Machine-learning estimates, not calculations

When a ScPtSb(110)/Ca3SiO(001) junction is calculated with ML-estimated r²SCAN+rVV10, the work per unit area to separate the interface into two free surfaces is 1.7 J/m2.
When Pm-3m RbCaF3(110) on I-42d AgInS2(101) is calculated with ML-estimated r²SCAN+rVV10, the work per unit area to separate the interface into two free surfaces is 0.9 J/m2.
When a HoTl(100)/HfS2(0001) junction is calculated with ML-estimated r²SCAN+rVV10 (remark: this method failed a lab check: work of separation), the work per unit area to separate the interface into two free surfaces is 2.1 J/m2.
When I4/mmm TiAl3(001) on Pm-3m LaAlO3(100) is calculated with ML-estimated r²SCAN+rVV10 (remark: this method failed a lab check: work of separation), the work per unit area to separate the interface into two free surfaces is 2.2 J/m2.
We ran ML-estimated r²SCAN+rVV10 on C-terminated W2C(110) covered by Rh(001) (remark: this method has passed no lab check, and failed one on pairs that react) and found that its reversible work per unit area to separate the interface into two free surfaces is 4.3 J/m2.
When a K3Bi(0001)/CdBr2(0001) junction is calculated with ML-estimated r²SCAN+rVV10, the work per unit area to separate the interface into two free surfaces is 0.3 J/m2.
We ran ML-estimated r²SCAN+rVV10 on a Mo3Te4(01-12)/Nb3Al2C(110) junction and found that its work per unit area to separate the interface into two free surfaces is 1.8 J/m2.
We ran ML-estimated r²SCAN+rVV10 on a V3Si(100)/NiSb(0001) junction and found that its work per unit area to separate the interface into two free surfaces is 4.2 J/m2.
We ran ML-estimated r²SCAN+rVV10 on P4/mmm TiAlN2(001) [rock salt (100)] on Pbcn Rh2O3(100) (remark: this method failed a lab check: work of separation) and found that its work per unit area to separate the interface into two free surfaces is 3.4 J/m2.
When P63/mcm Zr5Si3(10-10) on Fm-3m Pt(110) is calculated with ML-estimated r²SCAN+rVV10, the work per unit area to separate the interface into two free surfaces is 5.9 J/m2.
When Fm-3m Pb(110) on Pnma SrZrO3(001) is calculated with ML-estimated r²SCAN+rVV10 (remark: this method failed a lab check: work of separation), the work per unit area to separate the interface into two free surfaces is 0.5 J/m2.
We ran ML-estimated r²SCAN+rVV10 on an Ac(110)/ScVO4(101) junction (remark: this method failed a lab check: work of separation) and found that its work per unit area to separate the interface into two free surfaces is 1.7 J/m2.